Estimates from a network trained on simulations for known or invented materials

ML-r²SCAN+rVV10 run on Fd-3m YPt2 (110) deposited on Pm-3m BaSnO3 (100) finished: minimum distance across the interface d_min = 2.19 Å
ML-r²SCAN+rVV10 run on P63/mmc SrIn2P2 (0001) deposited on I41/a BaWO4 (001) finished: minimum distance across the interface d_min = 2.23 Å
ML-r²SCAN+rVV10 run on P63/m PrBr3(10-10) on P63/mmc RhTe(10-10) finished: minimum distance across the interface d_min = 3.35 Å
ML-r²SCAN+rVV10 run on R3m GeTe (11-20) deposited on F-43m ScNiSb (110) finished: minimum distance across the interface d_min = 2.45 Å